Output of a DFT surrogate for materials that may not exist:

Task: estimate the ML-r2SCAN+rVV10 result for the LaB6(111) (calcium hexaboride structure)/CuAu(101) interface (remark: this method failed a lab check).
Answer: work of separation 1.77 J/m²